# Neural-network predictions

We ran ML-r2SCAN+rVV10 on Sn₄Ge₄S₇ [R-3] and found that its cell volume per atom is 25 Å3/atom.
We ran ML-DFT (r2SCAN) on GaZrIr [I4mm] and found that its imaginary dielectric function ε2 (interband only) at 0.5 eV is 26.